amorphous Si-Ca-O-N (cation ratio Si:Ca = 92:8, N/(N+O) = 0.42) was studied in ML-r²SCAN+rVV10 (remark: a learned potential made the glass), where its Young modulus equals 134 GPa.
Within ML-r2SCAN, LaZn2 [P63/mmc] is found to have an ω_p of 3.45 eV.
Within ML-r²SCAN+rVV10 with HSE06 band edges, P63/mmc Pt2B(0001) on F-43m SiC(110) (remark: this method failed a lab check) is found to have an n-type SBH of 0.75 eV.
Within ML-r²SCAN+rVV10, Ba5SeS4 [C2/m] (remark: without LO-TO splitting) is found to have a highest optical phonon frequency at Γ of 214 cm⁻¹.
Ce3As2P [P3m1] was studied in ML-r2SCAN, where its incompressibility equals 66 GPa.
monolayer BiOBr on Fe(110) was studied in ML-r²SCAN+rVV10 with HSE06 band edges (remark: this method failed a lab check), where its n-type SBH equals -0.56 eV.
Fe4IrPt [F-43m] was studied in ML-r2SCAN, where its E_form equals -0.12 eV atom⁻¹.
Ba2Al2O5 [Ima2] was studied in ML-HSE06, where its low-frequency dielectric constant equals 16.0.
Within ML-HSE06, Na4BeP2 [R-3m] is found to have an estimated energy gap of 1.89 eV.
Within ML-HSE06+SOC, the ZnCdSe (Zn content 68.75%)/InAs interface, strained to GaAs (001) (remark: this method failed a lab check) is found to have a valence-band edge of Zn0.6875Cd0.3125Se above that of InAs of -1.07 eV.
cubic ZnTe (110) deposited on cuprite Cu2O (110), lattice match 2 was studied in ML-r²SCAN+rVV10 with HSE06 band edges, where its valence-band edge of ZnTe above that of Cu2O equals 0.09 eV.
Ti6Ni7Al16 [Fm-3m] was studied in ML-r²SCAN, quasi-harmonic to first order, where its mean linear thermal expansion coefficient at 300 K from r2SCAN equals 9.7 ×10⁻⁶ K⁻¹.
A S_i center in ordered Hg0.5Cd0.5S [Pna2_1] was studied in ML-r²SCAN with HSE06 band edges (remark: further charges may be stable), where its (0/+) defect level above the top of the valence band equals 0.64 eV.
the In0.1875Al0.8125As0.8125P0.1875/InAlAs (In content 12.5%) interface, strained to GaAs (001) was studied in ML-HSE06+SOC (remark: this method failed a lab check), where its conduction-band edge of In0.125Al0.875As above that of In0.1875Al0.8125As0.8125P0.1875 equals 0.01 eV.
Within ML-r2SCAN, GaSnTaO6 [P-31c] is found to have a low-frequency dielectric constant of 23.2.
Within ML-BEEF-vdW, on RPBE's structures, the (10-10) facet of NiFe2AlTe2 [P6_3/mmc] is found to have a ΔE_ads of H* (DFT, BEEF-vdW) of -0.08 eV.
Within ML-r2SCAN, the (10-11) facet of Cd3Co6As4N2 [P-3m1] is found to have an E_vac − E_F of 4.56 eV.
hexagonal MoN (10-10) on a pyrochlore Gd2Sn2O7 (110) substrate was studied in ML-r²SCAN+rVV10 (remark: this method failed a lab check), where its work of separation W_sep equals 1.61 J/m2.
the ZrN (100)–ML PbI2 interface was studied in ML-r²SCAN+rVV10, where its rigid work of separation equals 1.53 J/m2.
Within ML-r²SCAN+D3, amorphous Ga–Ge–Si–Se–S (6 at.% Ga, 8 at.% Ge, 24 at.% Si, 8 at.% Se and 54 at.% S) (remark: a learned potential made the glass) is found to have an E_form of -0.50 eV atom⁻¹.
Within ML-r²SCAN+rVV10, monolayer PtSe2 on Td-MoTe2 is found to have a rigid work of separation of 0.28 J/m2.
α-Tl (0001) on a rhombohedral BiFeO3 (11-20) substrate was studied in ML-r²SCAN+rVV10 (remark: this method failed a lab check), where its work of separation W_sep equals 0.80 J/m2.
amorphous Zn63Hf23Si14 oxynitride with 12% N was studied in ML-r²SCAN+rVV10 (remark: a learned potential made the glass), where its E_form equals -2.22 eV atom⁻¹.
Cu16Zn7IrSn8Se24S8 [P1] was studied in ML-r2SCAN, where its incompressibility equals 67 GPa.
Si0.46875Ge0.4375Sn0.09375/Si on Si0.5Ge0.5(001) was studied in ML-HSE06+SOC (remark: this method failed a lab check), where its conduction-band edge of Si above that of Si0.46875Ge0.4375Sn0.09375 equals -0.45 eV.
Within ML-r²SCAN+rVV10, the MoB (112)–Co (0001) interface (remark: this method failed a lab check) is found to have a work of separation W_sep of 4.38 J/m2.
Within ML-r2SCAN, the (1 0 1) facet of HfNbGe [Pnma] is found to have an E_vac − E_F of 3.94 eV.
Within ML-r²SCAN+rVV10, amorphous Zr-La-O-N (cation ratio Zr:La = 78:22, N/(N+O) = 0.5) (remark: a learned potential made the glass) is found to have an E_form of -2.64 eV atom⁻¹.
Within ML-r2SCAN, K2Ba2GaGe2 [R-3m] is found to have a room-temperature resistivity of 81 μΩ·cm.
Within ML-r2SCAN, Zr6Si11 [P2_1/m] is found to have an incompressibility of 130 GPa.
Within ML-r²SCAN+rVV10, CsCHN4·H2O [Pmma] (remark: without LO-TO splitting) is found to have a highest optical phonon frequency at Γ of 3402 cm⁻¹.
The (0 1 0) facet of MoMnRuIr5 [Amm2] was studied in ML-r2SCAN, where its E_vac − E_F equals 4.98 eV.